Estimated by a model fitted to DFT

Compound & Symmetry & System & Theory & Remark & Result \\
\hline
o-HfO₂ & Pca2₁, no. 29 & C–Re complex (Cᵢ–Re_Hf) & ML-hybrid DFT (HSE06) & shallow levels aren't counted & (5+/6+) level relative to the valence band maximum 1.63 eV \\
GaN & - & Zr–O complex (Zr_Ga–O_N) & ML-hybrid DFT (HSE06) & shallow levels aren't counted & (0/2+) level relative to the valence band maximum 3.03 eV \\
α-Al₂O₃ & R3̄c, no. 167 & Ni–Ca complex (Niᵢ–Ca_Al) & ML-predicted hybrid DFT (HSE06) & shallow levels aren't counted & (-/0) level relative to the valence band maximum 4.79 eV \\
4H-SiC & - & C–Ti complex (Cᵢ–Ti_C) & ML-hybrid DFT (HSE06) & shallow levels aren't counted & (-/0) level relative to the valence band maximum 2.52 eV \\
alpha-quartz SiO₂ & P3₂21, no. 154 & vacancy–B complex (V_Si–B_Si) & ML-estimated hybrid DFT (HSE06) & shallow levels aren't counted & (0/+) level relative to the valence band maximum 0.7 eV \\